Output of a DFT surrogate (not calculations).

ML-r2SCAN meta-GGA predicts that the lithium chromium zirconium nitride Li<sub>2</sub>CrZr<sub>9</sub>N<sub>12</sub> (Cmmm) has an estimated VBM–CBM gap of 0.00 eV.